Learned estimates of DFT results for possibly hypothetical materials (not calculations):

We ran ML-r2SCAN+rVV10 on SrYO (R-3m, rhombohedral) and found that its plasma frequency is 2.08 eV.

We ran ML-r2SCAN+U on Mg₃RuO₅ (Cmme, orthorhombic) and found that its mean electron mass is 5.9 electron masses.

When CoAl (110) bonded to KBr (001) is calculated with ML-r2SCAN+rVV10 with HSE06 band edges, the electron barrier is 2.65 eV.

When Ba₈Sb₃TeO₂₀ (I2₁2₁2₁, orthorhombic) is calculated with ML-HSE06, the predicted band gap is 0.99 eV.

When Pnnm OsP2(001) on Immm Sr2PdO3(001) is calculated with ML-r2SCAN+rVV10 with HSE06 band edges, the valence offset (film less substrate) is 0.91 eV.

We ran ML-r2SCAN+U on Y₁₁PuIn₁₂O₄₈ (P2/m, monoclinic) and found that its shear modulus is 65 GPa.

We ran ML-r2SCAN on a learned potential's paths on Sr diffusion via vacancies in Sr₂Mn₂OSe₂F₂ (P-1, triclinic) (ion charge: 2, path: the easiest) and found that its migration barrier is 1.33 eV.

When La-Y-Si-O glass (cation ratio La:Y:Si = 48:44:8) is calculated with ML-r2SCAN (remark: a learned potential made the glass), the predicted gap with tail states is 3.96 eV.

When the (101) surface of Ag8Sr15HgGa8Te32 (I-4) is calculated with ML-r2SCAN, the surface energy is 0.37 J/m².

We ran ML-r2SCAN+rVV10 on germanium-tellurium-selenium glass (42 at.% Ge, 13 at.% Te and 45 at.% Se) (remark: a learned potential made the glass) and found that its formation energy is -0.11 eV/atom.

We ran ML-r2SCAN on Zn4NiO5 (P4/nmm) (remark: without LO-TO splitting) and found that its top optical phonon is 554 cm⁻¹.

We ran ML-HSE06 with spin–orbit coupling on the In₀.₉₃₇₅Al₀.₀₆₂₅As₀.₈₇₅Sb₀.₁₂₅/AlSb heterojunction, (001) orientation, at the in-plane lattice constant of GaSb (remark: this method failed a lab check) and found that its electron barrier from the first layer into the second is 1.32 eV.

We ran ML-HSE06 on CaTi₅O₁₁ (P2₁/c, monoclinic) and found that its electronic permittivity is 4.97.

We ran ML-r2SCAN on the (110) surface plane of Y₃ZrO₅N (Cmc2₁, orthorhombic) and found that its ionization potential is 4.75 eV.

When Na₃ZnCdSb₂As (Pca2₁, orthorhombic) is calculated with ML-r2SCAN+rVV10, averaged at 300 K, the mean hole mass is 0.39 mₑ.

We ran ML-RPBE on the (111) surface of SrMgO2 (Pnma) and found that its adsorption energy of CO by RPBE is -0.58 eV.

We ran ML-r2SCAN on CuCrO₄ (P-1, triclinic) (remark: without LO-TO splitting) and found that its top optical phonon is 988 cm⁻¹.

We ran ML-r2SCAN+rVV10 with HSE06 band edges on Au (111) bonded to ThO₂ (110) and found that its electron barrier is 4.31 eV.

We ran ML-RPBE on the (110) surface plane of YSc₂Al₉ (P4/mmm, tetragonal) and found that its adsorption energy of H by RPBE is -0.33 eV.

When NpPuO4 (R-3m) is calculated with ML-r2SCAN, the hole mass is 5.4 m_e.

We ran ML-r2SCAN with HSE06 band edges on the interface between LuB₂ and diamond (100) (remark: this method failed a lab check) and found that its electron barrier is 4.22 eV.

We ran ML-r2SCAN on TiV₂Fe₂ (Immm, orthorhombic) and found that its bulk modulus is 136 GPa.

When a neutral Pt vacancy in Ti3MnPt12 (P4/mmm) (Pt-rich) is calculated with ML-r2SCAN, the defect formation energy is 1.60 eV.

When amorphous Si29Se54S17 is calculated with ML-r2SCAN+rVV10 (remark: a learned potential made the glass), the density is 3.02 g/cm³.

We ran ML-r2SCAN+rVV10 on the monolayer HfSe₂/VN (100) interface and found that its unrelaxed work of separation is 0.64 J/m².

We ran ML-r2SCAN on the (131) surface plane of TeW₅ (Cmmm, orthorhombic) and found that its work function is 4.46 eV.

When PtIr on top of a-Al₂O₃ is calculated with ML-r2SCAN (remark: a learned potential made the glass), the unrelaxed work of separation is 1.25 J/m².

When B20-type MnGe is calculated with ML-r2SCAN, quasi-harmonic to first order, the mean linear thermal expansion at 300 K by r2SCAN is 27.0 10⁻⁶/K.

We ran ML-r2SCAN on In₂₀Ni₂Pd₁₅Pt₃ (P-6m2, hexagonal) and found that its energy of formation is -0.52 eV per atom.

We ran ML-r2SCAN on the (0001) surface plane of Pb₃Ga₄O₁₂ (R3, rhombohedral) and found that its surface energy is 0.91 J/m².

When Zr₁₉.₂Hf₁₉.₂O₃₀.₈N₃₀.₈ glass is calculated with ML-r2SCAN (remark: a learned potential made the glass), the static dielectric constant is 27.6.

When GaP (110) on a MgSiAs₂ (001) substrate is calculated with ML-r2SCAN+rVV10 with HSE06 band edges, the valence offset (film less substrate) is -0.13 eV.